TaAs(001) (I4<sub>1</sub>md) on a Sc<sub>2</sub>Si<sub>2</sub>O<sub>7</sub>(110) (C2/m) substrate; ML-r2SCAN+rVV10 with HSE06 band edges (remark: this method failed a lab check); Schottky barrier height for electrons: 1.31 eV